Approximate values from a learned model for real and hypothetical materials.

According to ML-r2SCAN meta-GGA, the (011) surface of BaSi2O5 in P-1 has a surface energy per unit area of 0.65 J m-2. At the ML-r2SCAN meta-GGA level, a (001)-oriented orthorhombic Cr1 Nb1 O6 Pd1 surface in Immm shows a surface energy per unit area of 1.14 J m-2. At the ML-r2SCAN meta-GGA level, a (11-24)-oriented hexagonal Al1 Ca1 Sc1 surface in P6$_3$/mmc shows a surface energy per unit area of 1.04 J m-2. At the ML-r2SCAN meta-GGA level, the (001) surface of Au4Be3 in P4/mmm shows a surface energy per unit area of 1.07 J m-2.